Surrogate-model predictions

ML-r2SCAN+rVV10 gives V(110) on LaAlO3(10−10) (rhombohedral perovskite structure) (remark: this method failed a lab check: a work of adhesion's change between two substrates) a work of separation of 2.01 J/m².
ML-r2SCAN+rVV10 gives Cmcm TaB(111) on P42/mnm Ti2N(111) a work of separation of 4.52 J/m².
ML-r2SCAN+rVV10 gives an As$_2$Se$_3$(010)/PtO$_2$(010) stack a work of separation of 1.25 J/m².
ML-r2SCAN+rVV10 gives Fm-3m ZrN(100) on P-3m1 Ho2O2Se(0001) (remark: this method failed a lab check: work of separation) a work of separation of 1.85 J/m².
ML-r2SCAN+rVV10 predicts that an Ag$_3$AsSe$_3$(11$\bar{2}$0)/cubic C(110) stack has a work of separation of 1.51 J/m².
ML-r2SCAN+rVV10 gives P-6m2 GaSe(0001) on R-3m CdCN2(11-20) a work of separation of 0.32 J/m².
ML-r2SCAN+rVV10 gives a TaSb$_2$(10$\bar{1}$)/Zr(10$\bar{1}$0) stack a work of separation of 2.6 J/m².
ML-r2SCAN+rVV10 gives a TiAl$_3$(101)/MgBr$_2$(0001) stack (remark: this method failed a lab check: work of separation) a work of separation of 0.29 J/m².
ML-r2SCAN+rVV10 predicts that a ScGe(010)/AgLaOS(001) stack (remark: this method failed a lab check: work of separation) has a work of separation of 1.59 J/m².
ML-r2SCAN+rVV10 predicts that Pnma Cr3C(011) on P63/mmc LiO(11-20) (remark: this method failed a lab check: work of separation) has a work of separation of 5.91 J/m².
ML-r2SCAN+rVV10 gives R-3m Ca2PI(0001) on P63mc CdSe(11-20) a work of separation of 0.3 J/m².
ML-r2SCAN+rVV10 predicts that a cubic CdS(110)/ThS$_2$(100) stack has a work of separation of 0.36 J/m².
ML-r2SCAN+rVV10 predicts that a Hf$_2$S(0001)/InN(0001)A stack (remark: this method failed a lab check: work of separation) has a work of separation of 4.13 J/m².
ML-r2SCAN+rVV10 predicts that a hexagonal YSi$_2$(11$\bar{2}$0)/PtTe(0001) stack has a work of separation of 0.86 J/m².
ML-r2SCAN+rVV10 gives an YbHg(100)/TiC(100) stack a work of separation of 2.14 J/m².
ML-r2SCAN+rVV10 predicts that a CuZn(110) coating on NbB(111) (remark: this method has passed no lab check, and failed one on pairs that react) has a work of separation of 3.29 J/m².
ML-r2SCAN+rVV10 predicts that Fd-3m LuIr2(100) on Fm-3m LaS(100) has a work of separation of 2.13 J/m².
ML-r2SCAN+rVV10 predicts that TiAl(101) on NaCl(110) (rock salt structure) (remark: this method failed a lab check: a work of adhesion's change between two substrates) has a work of separation of 0.58 J/m².
ML-r2SCAN+rVV10 gives a Zr(0001)/Ir$_4$Si$_5$(001) stack a work of separation of 3.95 J/m².
ML-r2SCAN+rVV10 gives a Cs$_2$HgO$_2$(001)/LaBO$_3$(101) stack a work of separation of 0.55 J/m².
ML-r2SCAN+rVV10 gives a Ta$_2$C(0001)/Pd$_{13}$Te$_3$(111) stack a work of separation of 4.3 J/m².
ML-r2SCAN+rVV10 predicts that a MnPd(110)/Ta(111) stack has a work of separation of 3.92 J/m².
ML-r2SCAN+rVV10 predicts that Pm-3m TmAu(111) on Pm-3m MgPd(100) has a work of separation of 2.85 J/m².
ML-r2SCAN+rVV10 predicts that a HfSe$_3$(001)/Si$_3$Ge(112) [diamond structure (110)] stack has a work of separation of 1.53 J/m².
ML-r2SCAN+rVV10 predicts that CuAu(101) on Ni2Si(101) (Co2Si structure) (remark: this method has passed no lab check, and failed one on pairs that react) has a work of separation of 2.96 J/m².
ML-r2SCAN+rVV10 predicts that a Hf(0001) coating on MoSi$_2$(110) (remark: this method has passed no lab check, and failed one on pairs that react) has a work of separation of 4.34 J/m².
ML-r2SCAN+rVV10 predicts that a TbHg(110)/LuS(100) stack has a work of separation of 1.54 J/m².
ML-r2SCAN+rVV10 predicts that a PtSe$_2$(0001)/CaMg$_2$As$_2$(0001) stack (remark: this method failed a lab check: work of separation) has a work of separation of 0.54 J/m².
ML-r2SCAN+rVV10 predicts that Cmcm YSi(111) on R-3m Ba3As2O8(01-15) (remark: this method failed a lab check: work of separation) has a work of separation of 1.16 J/m².
ML-r2SCAN+rVV10 predicts that a ThNi$_2$(10$\bar{1}$0)/Ta$_2$O$_5$(110) stack (remark: this method failed a lab check: work of separation) has a work of separation of 2.11 J/m².
ML-r2SCAN+rVV10 gives a FeNi(100)/CoSn$_2$(101) stack a work of separation of 2.92 J/m².
ML-r2SCAN+rVV10 predicts that an IrO$_2$(110)/TaSi$_2$(10$\bar{1}$0) stack has a work of separation of 3.95 J/m².